Surrogate-model predictions

We ran ML-r²SCAN+rVV10 on hexagonal Co (10-11) on an YNiSb (110) substrate (remark: this method failed a lab check: work of separation) and found that its work of interfacial separation is 2.72 J/m^2.